A fitted model's guesses for real and hypothetical materials

With ML-r2SCAN+rVV10 with HSE06 band edges, we obtain for phosphorus incorporated on the silicon sublattice in Cu2CdSiTe4 (I-42m, no. 121) (remark: further charges may be stable) a (0/−) defect level above the top of the valence band of 0.99 eV.